Calculated results with some random noise added

* SiGe, ordered as zinc blende (the real alloy is random), missing Si atom: approximate HSE06 thermodynamic +1/0 level above the valence band 0.42 eV
* cuprite (Cu2O), nearest-neighbour configuration of Mg at a site normally held by Cu and the Cl_O substitutional defect: approximate HSE06 (remark: Cl_O–Mg_Cu(0) can rearrange into a lower defect; Cl_O–Mg_Cu can rearrange into a lower defect) transition level above valence band (+1/0) 0.53 eV
* cubic Y2O3, Ge occupying one Y site adjacent to the Hf_Y substitutional defect: approximate HSE06 -1/-2 ionization level above the VBM 5.5 eV
* silicon, S on Si's site next to Te on Si's site: approximate HSE06 +1/0 ionization level above the VBM 1.17 eV
* HfZrO4 [Pc], missing oxygen atom beside a carbon atom occupying an oxygen site, an ordered alloy: approximate HSE06 energy of the +2/0 transition above the valence band top 2.95 eV
* β-Ga2O3 [C2/m], Zr_Ga-V_O pair: approximate HSE06 (remark: at or just beyond a band edge in HSE06) transition level above valence band (0/-1) 4.49 eV
* cubic BN, C substituting for B and a vacant B site side by side: approximate HSE06 energy of the +1/0 transition above the valence band top 1.31 eV
* m-ZrO2, Ge_Zr-Mg_Zr complex: approximate HSE06 (remark: the host may rearrange around Ge_Zr–Mg_Zr(0)) ε(0/-2) referenced to the valence band edge 1.62 eV